Estimates, from a fitted model

# ML-estimated bandgap [eV]
ZnH2S0.25Se0.75O5 is 5.00
Ru0.95Co0.05O2 is 0.57
Rh2Sn4BaS6 is 0.98
orthorhombic Y4BiTe9Ga (Aea2, orthorhombic) is 0.61
RbGeIBr2 is 2.23
Li3TaO8 is 4.29
ErAgTe2 is 1.23
AlP0.46As0.54 is 2.16
Cd0.97TeMn0.03 is 1.60
cubic Sr0.7Ca0.3O (Fm-3m, cubic) is 5.87
K3Ag0.92Cu0.08Sn3Se8 (P4/nbm) is 1.76
Cd0.98In0.02S is 2.47
SrTe0.1Se0.9 (Fm-3m) is 3.70
hexagonal C0.75N0.25 (P6_3/mmc, hexagonal) is 3.12
tetragonal CuAlEuSrO5 (P4mm, tetragonal) is 2.18
Zn6Li6Ba3As8 is 1.09
LiAlS2 (lithium aluminum disulfide) is 4.84
La8As2S15 is 2.39
In0.99Ga0.01Se is 1.31
Nd3B5O12 is 6.18
TaSr2Sb3 is 0.48
PdCs2Se2 is 1.57
CsLu7Se10.45O0.55 is 1.71
Y2Ba2K2As2S11 is 2.69